Source of all values: a machine-learned model estimating the named method's output, not calculations or measurements. Some random noise has been added.

The segregation energy (best interface site versus semiconductor bulk, negative values favour pile-up) for the Au interstitial at an interface site in the Ti3Cu4/Si(001) stack (remark: an idealized interface), according to ML-estimated r2SCAN, is -3.14 eV.
Evaluating the neutral-pair binding energy (positive when the pair is more stable than its separate neutral parts) for substitutional Ga on the Hf site and the Li interstitial side by side in HfZrO4 (Pc) with ML-estimated HSE06 gives about 5.2 eV.
If you need the defect-pair binding energy (all species neutral, positive for attraction) for F at a site normally held by O as a nearest neighbour of one Br atom in place of a host O atom in polar orthorhombic HfO2, ML-estimated HSE06 gives about 0.0 eV.
In this work, the interface segregation energy (lowest-energy interface site minus semiconductor bulk site) for Sb at a site normally held by Si where Mo2C meets SiGe(001) (remark: an idealized interface) at the ML-estimated r2SCAN level is -1.1 eV.
System: a layer of Ta(110) on a substrate of Fe2P-type Pd2Si(10-11) with 8.2 atoms of Zr per square nanometre sandwiched between them (remark: not checked against measurements); functional: ML-estimated r2SCAN; relaxed work of separation (impurity left on the energetically preferred surface): 3.6 J/m2.
In the case of the Rh2Ge/SiGe(001) heterointerface hosting substitutional Sn on the Si site (remark: an idealized interface), the interface segregation energy (lowest-energy interface site minus semiconductor bulk site) from ML-estimated r2SCAN is about -0.03 eV.
This section concerns the defect in germanium made by adding interstitial W to the SeV complex, whose interstitial trapping energy (energy before capture minus energy after, neutral charge states throughout) in ML-estimated HSE06 is 2.50 eV.
For rutile GeO2 with one Zn atom in an interstitial position sitting right next to the Sb_O substitutional defect, we find the ML-estimated HSE06 neutral-pair binding energy (positive when the pair is more stable than its separate neutral parts) to be 0.1 eV.
For reference, the ML-estimated r2SCAN interface segregation energy (lowest-energy interface site minus semiconductor bulk site) for substitutional Al at the interface of amorphous Al2Ti2O7 on Si(001) (remark: an idealized interface; a learned potential made the glass) is -1.0 eV.
The ML-estimated r2SCAN number for the relaxed adhesion energy (work per area to split the interface, minimized over which surface keeps the impurity) of CuPd(110) on PtCoO2(11-20) (delafossite structure) with S at 2/3 monolayer coverage where the two meet (remark: not checked against measurements) is 1.2 J/m².
